# A fitted model's guesses for possibly hypothetical materials

[ML-r2SCAN+rVV10 with HSE06 band edges] Fm-3m Ir(100) on I41/a SrZnF4(001) (remark: this method failed a lab check): Schottky barrier Φ_p = 5.0 eV
[ML-r2SCAN + SOC] NaGaO(SO4) in C2/c: valence-band spin splitting = 0.0 meV
[ML-r2SCAN+rVV10 shifted to the HSE06 gap] triclinic C12H15ClAs2O2S in P-1: direct absorption onset at α = 10 μm⁻¹ = 4.2 eV
[ML-DD-r2SCANH] trigonal InGeCN in P3m1: minimum direct energy gap less the fundamental gap with the dielectric-dependent hybrid DD-r²SCANH = 0.02 eV
[ML-r²SCAN] cubic Sn2Ag3As3P6 in I-43m: peak electromechanical coupling k² of the shear thickness mode = 0 %
[ML-r2SCAN shifted to the HSE06 gap] orthorhombic SbO5P in I212121: index of refraction n for 589 nm light = 1.7
[ML-r²SCAN] orthorhombic Ni3Nb2S8 in Pbam, evaluated at temperature T = 300 K: Wigner coherence term as a percentage of total κ_L = 1
[ML-r²SCAN] La3CrMoO6S3 in P63/m, neutral Cr vacancy, Cr-rich: formation energy of the unrelaxed defect = 6 eV
[ML-r2SCAN+rVV10] Zr2Si(101) [I4/mcm] on TiB2(10-12) [P6/mmm]: minimum distance across the interface d_min = 2.2 Å
[ML-r²SCAN] monoclinic BiRh2Sr2 in C2/m: elastic modulus c12 = 42 GPa
[ML-r²SCAN] La2RuTi in P63cm: density of states at the Fermi level = 1.0 per eV per atom
[ML-r²SCAN] orthorhombic SnBa3O5 in Fmm2: V/N = 18 Å^3/atom